Task: estimate the ML-DFT-PBEsol result for the (0001) facet of Al4Hf6YSmN14 (R-3) (remark: 4f levels left out).
Answer: ionisation energy 3.10 eV